Values estimated by a neural network for materials that may not exist (not first-principles results).

With an ML model of the study of a defect (r²SCAN, against HSE06's band edges, with one trapped carrier's self-interaction removed), we obtain for a Si_Ga center in Ga5O8H (P6_3mc) (remark: further charges may be stable) a defect formation energy at mid-gap under the most favorable growth conditions of -0.02 eV.
Calculations on an Au_B center in In7BN8 (Cm) (optimal growth conditions for forming the defect) with ML-r²SCAN with HSE06 band edges (remark: further charges may be stable) yield a formation energy ΔEf with the Fermi level at the center of the bandgap of 3.55 eV.
Calculations on O vacancy in Nb2O5 (Cm) (in the growth that favours it most) with ML-r²SCAN with HSE06 band edges (remark: further charges may be stable) yield a formation energy ΔEf with the Fermi level at the center of the bandgap of -1.07 eV.
With an ML model of the study of a defect (r²SCAN, against HSE06's band edges), we obtain for a H_i center in InGa3P4 (I-42m) (remark: further charges may be stable) a defect formation energy at mid-gap under the most favorable growth conditions of 2.10 eV.
With ML-r²SCAN with HSE06 band edges, we obtain for a N_O center in TiHfCa2O6 (R-3) (optimal growth conditions for forming the defect) (remark: further charges may be stable) a formation energy ΔEf with the Fermi level at the center of the bandgap of 1.90 eV.
With ML-r²SCAN with HSE06 band edges, we obtain for an I_F center in Cd2K3F7 (I4/mmm) (optimal growth conditions for forming the defect) (remark: further charges may be stable) a formation energy ΔEf with the Fermi level at the center of the bandgap of 1.35 eV.
Calculations on an As_Ge center in GaGeO3 (P-31m) with an ML model of the study of a defect (r²SCAN, against HSE06's band edges) (remark: further charges may be stable) yield a defect formation energy at mid-gap under the most favorable growth conditions of 1.09 eV.
Calculations on an I_O center in BiPO4 (I4_1/amd) (optimal growth conditions for forming the defect) with ML-r²SCAN with HSE06 band edges (remark: further charges may be stable) yield a formation energy ΔEf with the Fermi level at the center of the bandgap of 3.66 eV.
Calculations on K on Ba's site in Ba5Ga4Se10 (Fmm2) with an ML model of the study of a defect (r²SCAN+rVV10, against HSE06's band edges, with one trapped carrier's self-interaction removed) (remark: further charges may be stable) yield a defect formation energy at mid-gap under the most favorable growth conditions of -0.25 eV.
Calculations on a Va_O center in 1:2 ordered perovskite Nb2MgBa3O9 (optimal growth conditions for forming the defect) with ML-r²SCAN with HSE06 band edges (remark: further charges may be stable) yield a formation energy ΔEf with the Fermi level at the center of the bandgap of -1.85 eV.
With ML-r²SCAN+rVV10 with HSE06 band edges, we obtain for an Au_Cl center in BiOCl (P4/nmm) (optimal growth conditions for forming the defect) (remark: further charges may be stable) a formation energy ΔEf with the Fermi level at the center of the bandgap of 1.63 eV.
Calculations on a Fe_i center in SiC (P6_3mc) with an ML model of the study of a defect (r²SCAN, against HSE06's band edges) (remark: further charges may be stable) yield a defect formation energy at mid-gap under the most favorable growth conditions of 5.62 eV.
Calculations on Cu on Zn's site in CdZn3Te4 (P-43m) (in the growth that favours it most) with ML-r²SCAN+rVV10 with HSE06 band edges (remark: further charges may be stable) yield a formation energy ΔEf with the Fermi level at the center of the bandgap of -0.09 eV.
With ML-r²SCAN+rVV10 with HSE06 band edges, we obtain for a Se_Sb center in InSb2S4Cl (C2/m) (optimal growth conditions for forming the defect) (remark: further charges may be stable) a formation energy ΔEf with the Fermi level at the center of the bandgap of 0.77 eV.
With ML-r²SCAN with HSE06 band edges, we obtain for a Sb_i center in ReSbSiO8 (C222_1) (optimal growth conditions for forming the defect) (remark: further charges may be stable) a formation energy ΔEf with the Fermi level at the center of the bandgap of 1.24 eV.
Calculations on interstitial Li in BaO (Fm-3m) with an ML model of the study of a defect (r²SCAN, against HSE06's band edges) (remark: further charges may be stable) yield a defect formation energy at mid-gap under the most favorable growth conditions of -0.15 eV.
With ML-r²SCAN with HSE06 band edges, we obtain for a Mg_i center in BiSr2SbO6 (C2/m) (optimal growth conditions for forming the defect) (remark: further charges may be stable) a formation energy ΔEf with the Fermi level at the center of the bandgap of 3.26 eV.
Calculations on a H_Se center in Cu2SiSe3 (Cc) (optimal growth conditions for forming the defect) with ML-r²SCAN with HSE06 band edges (remark: further charges may be stable) yield a formation energy ΔEf with the Fermi level at the center of the bandgap of 1.42 eV.
Calculations on a Si_P center in Al4MgSiP6 (P2_1) (optimal growth conditions for forming the defect) with ML-r²SCAN with HSE06 band edges (remark: further charges may be stable) yield a formation energy ΔEf with the Fermi level at the center of the bandgap of 1.40 eV.
With ML-r²SCAN+rVV10 with HSE06 band edges, we obtain for O on Te's site in CdTe (F-43m) (in the growth that favours it most) (remark: further charges may be stable) a formation energy ΔEf with the Fermi level at the center of the bandgap of 1.38 eV.
With ML-r²SCAN with HSE06 band edges, we obtain for a H_N center in C6H9N3O5 (P-1) (optimal growth conditions for forming the defect) (remark: further charges may be stable) a formation energy ΔEf with the Fermi level at the center of the bandgap of 0.53 eV.
Calculations on a Be_B center in BNbO4 (I-4) (optimal growth conditions for forming the defect) with ML-r²SCAN with HSE06 band edges (remark: further charges may be stable) yield a formation energy ΔEf with the Fermi level at the center of the bandgap of 0.63 eV.
With ML-r²SCAN with HSE06 band edges, we obtain for interstitial Ti in Sc2TiO5 (C2/m) (in the growth that favours it most) (remark: further charges may be stable) a formation energy ΔEf with the Fermi level at the center of the bandgap of -2.55 eV.
Calculations on a Va_F center in GaMgNa2F7 weberite (optimal growth conditions for forming the defect) with ML-r²SCAN with HSE06 band edges (remark: further charges may be stable) yield a formation energy ΔEf with the Fermi level at the center of the bandgap of -0.06 eV.
Calculations on a K_Cd center in CdK4Si2S7 (Cc) (optimal growth conditions for forming the defect) with ML-r²SCAN with HSE06 band edges (remark: further charges may be stable) yield a formation energy ΔEf with the Fermi level at the center of the bandgap of 0.30 eV.
Calculations on an Y_Ba center in CuBa2O2Br (R-3m) (optimal growth conditions for forming the defect) with ML-r²SCAN with HSE06 band edges (remark: further charges may be stable) yield a formation energy ΔEf with the Fermi level at the center of the bandgap of 1.66 eV.
Calculations on C on O's site in Bi2O2(SO4) (C2/c) (in the growth that favours it most) with ML-r²SCAN with HSE06 band edges (remark: further charges may be stable) yield a formation energy ΔEf with the Fermi level at the center of the bandgap of 5.26 eV.
With ML-r²SCAN with HSE06 band edges, we obtain for K on Th's site in KTh2(PO4)3 (C2/c) (in the growth that favours it most) (remark: further charges may be stable) a formation energy ΔEf with the Fermi level at the center of the bandgap of 0.28 eV.
With ML-r²SCAN with HSE06 band edges, we obtain for a N_O center in LaNaO2 (C2/c) (optimal growth conditions for forming the defect) (remark: further charges may be stable) a formation energy ΔEf with the Fermi level at the center of the bandgap of 1.45 eV.
With ML-r²SCAN+rVV10 with HSE06 band edges, we obtain for a C_S center in InYS3 (P2_12_12_1) (optimal growth conditions for forming the defect) (remark: further charges may be stable) a formation energy ΔEf with the Fermi level at the center of the bandgap of 3.77 eV.
With ML-r²SCAN+rVV10 with HSE06 band edges, we obtain for a Mg_La center in AuLaTe2 (Pm) (optimal growth conditions for forming the defect) (remark: further charges may be stable) a formation energy ΔEf with the Fermi level at the center of the bandgap of 0.76 eV.
Calculations on a C_As center in MgAs2 (I4_122) (optimal growth conditions for forming the defect) with ML-r²SCAN with HSE06 band edges (remark: further charges may be stable) yield a formation energy ΔEf with the Fermi level at the center of the bandgap of 3.29 eV.